Approximate values from a learned model for real and hypothetical materials (not calculations)

Calculations on cubic Au1 Cu3 Ta1 Te4 (P-43m) with ML-r²SCANh yield an estimated least direct gap of 1.52 eV.